Surrogate-model predictions

ML-predicted r2SCAN+rVV10 predicts that I4/mcm W2B(101) on P42/mnm CrO2(101) has a work of separation of 3.45 J/m².

ML-predicted r2SCAN+rVV10 gives a Fm-3m protactinium nitride (100)/Fm-3m platinum (111) stack a work of separation of 4.78 J/m².

ML-predicted r2SCAN+rVV10 predicts that P63/mmc LiO(0001) on Cmcm KCuO2(110) has a work of separation of 1.36 J/m².

ML-predicted r2SCAN+rVV10 gives a P4_2/n Zr3Ge (100)/P6_3/mmc zirconium (0001) stack a work of separation of 3.34 J/m².

ML-predicted r2SCAN+rVV10 predicts that a P4/mmm iron platinum (001)/P6_3/mcm Hf5Si3 (10-11) stack has a work of separation of 4.16 J/m².

ML-predicted r2SCAN+rVV10 gives Pmmn Cu3Al(100) on P6/mmm ThIr5(11-21) a work of separation of 4.08 J/m².

ML-predicted r2SCAN+rVV10 gives potassium (110) on top of quartz-type silica (0001) (remark: this method failed a lab check: a work of adhesion's change between two substrates) a work of separation of 0.43 J/m².

ML-predicted r2SCAN+rVV10 gives an I4/mcm diiron boride (001)/P4_2/nmc zirconia (001) stack (remark: this method failed a lab check: work of separation) a work of separation of 2.05 J/m².

ML-predicted r2SCAN+rVV10 gives a C2/c Pd5B2 (100)/Fddd titanium disilicide (001) stack a work of separation of 3.37 J/m².

ML-predicted r2SCAN+rVV10 gives a Fm-3m cobalt disilicide (111)/I4_1md tantalum phosphide (101) stack a work of separation of 2.89 J/m².

ML-predicted r2SCAN+rVV10 gives an I4_1/amd dimolybdenum nitride (100)/I4/mcm Cr5B3 (112) stack a work of separation of 4.3 J/m².

ML-predicted r2SCAN+rVV10 gives R-3m YOF(0001) on Fm-3m CsH(100) a work of separation of 0.24 J/m².

ML-predicted r2SCAN+rVV10 predicts that an I4/mcm pentavanadium trisilicide (110)/Fm-3m thorium (111) stack has a work of separation of 3.28 J/m².

ML-predicted r2SCAN+rVV10 predicts that a Pmmn chromium sulfide bromide (001)/R-3m potassium bismuth sulfide (11-20) stack has a work of separation of 0.26 J/m².

ML-predicted r2SCAN+rVV10 predicts that Pm-3m Na3OCl(100) on P-6m2 GaSe(0001) has a work of separation of 0.33 J/m².

ML-predicted r2SCAN+rVV10 gives a R3m cesium germanium iodide (11-20)/Fm-3m silver bromide (100) stack a work of separation of 0.3 J/m².